| compound | space group | case | theory | result |
|---|---|---|---|---|
| Ni₂Cr₂Rb₄Te₂Se₃₃ | #133 | - | ML-r2SCAN+rVV10 | mean lattice thermal conductivity with one isotope of each element at 300 K by the Boltzmann equation in r2SCAN 0.41 W/(m K) |
| Al3In2B35As40 | F-43m | - | ML-r2SCAN+rVV10 | mean lattice thermal conductivity with one isotope of each element at 300 K by the Boltzmann equation in r2SCAN 79 W/(m K) |
| Sc₂Ba₂O₅ | #123 | T/K = 300 | ML-r2SCAN meta-GGA | isotopically pure lattice thermal conductivity 3.4 W/(m K) |
| GaGe3N5 | P-6 | - | ML-r2SCAN meta-GGA | mean lattice thermal conductivity with one isotope of each element at 300 K by the Boltzmann equation in r2SCAN 69 W/(m K) |
| Bi₂Mg₂Ca | #164 | - | ML-r2SCAN+rVV10 | mean lattice thermal conductivity with one isotope of each element at 300 K by the Boltzmann equation in r2SCAN 5.0 W/(m K) |
| Al3PSe3 | Cmc21 | temperature: 300 | ML-r2SCAN meta-GGA | mean lattice thermal conductivity with one isotope of each element at 300 K by the Boltzmann equation in r2SCAN 12.0 W/(m K) |
| CdSiSe3 | P42/mnm | temperature: 300 | ML-r2SCAN+rVV10 | mean lattice thermal conductivity with one isotope of each element at 300 K by the Boltzmann equation in r2SCAN 1.49 W/(m K) |
| CaB₁₂C₂ | #109 | T/K = 300 | ML-r2SCAN meta-GGA | isotopically pure lattice thermal conductivity 53 W/(m K) |
| Fe₂Ba₂LiN₃ | #12 | T/K = 300 | ML-r2SCAN meta-GGA | isotopically pure lattice thermal conductivity 4.2 W/(m K) |
| BiRhSe₃O₉ | #19 | T/K = 300 | ML-r2SCAN meta-GGA | isotopically pure lattice thermal conductivity 1.40 W/(m K) |
| Pd₂Nd₂O₇ | #227 | temperature: 300 | ML-r2SCAN meta-GGA | mean lattice thermal conductivity with one isotope of each element at 300 K by the Boltzmann equation in r2SCAN 10.7 W/(m K) |
| Nb6Ge3Pd2S32 | P21212 | at 300 K | ML-r2SCAN+rVV10 | isotopically pure lattice thermal conductivity 2.21 W/(m K) |